Estimates for ideal, clean interfaces

With estimated r²SCAN+rVV10, we obtain for Fm-3m Cu(100) on C2/c SrGa4O7(110) (remark: this method failed a lab check: work of separation) an interfacial work of separation of 1.4 J/m^2.